Estimates, from a fitted model

For each compound: ML-estimated dielectric constant; ML-estimated formation enthalpy [eV/atom]; ML-estimated thermal conductivity λ [W m⁻¹ K⁻¹]
CaMnLa2O6 = 22.2 -3.22 2.35
TiEu2BaGeS7 = 16.2 -1.78 0.79
SbSe2TeAs = 162 -0.19 0.70
Fe4Na14O13 = 9.7 -1.72 3.28
MgCa2Ge2O7 = 12.8 -2.73 2.35
EuCa4Bi3O10 (Cm) = 18.3 -2.53 1.67
Al0.93Fe0.07HO2 = 9.0 -2.51 8.8
AgBr4Cl3 = 6.4 -0.20 0.81
Pr2Sr3O5H2 = 21.0 -2.73 1.82
BeGeAlHO5 (P21/c) = 7.2 -2.52 6.3
I3N = 6.6 0.35 1.11
Hf0.95Y0.05O1.943 = 20.6 -3.90 5.1
WMoGdLiO8 = 12.1 -2.59 2.75
NdMg2TaO6 = 19.2 -3.33 2.79
V4SnS8 = 14.8 -1.00 2.03
In2C3N6 = 9.6 0.09 6.0
V4YbTa3Ca5O24 = 17.5 -3.09 1.77
WVSmK2O8 = 11.2 -2.71 1.32
YbTiTaS6 (Pbcn) = 36.0 -1.50 1.77
F = 2.82 -0.22 2.33
CaBa2Ge2O7 = 10.3 -2.78 1.94
Sr2Mg0.2Cd0.8TeO6 = 14.8 -2.33 1.90
NaPrSCl2O3 = 8.1 -2.32 1.37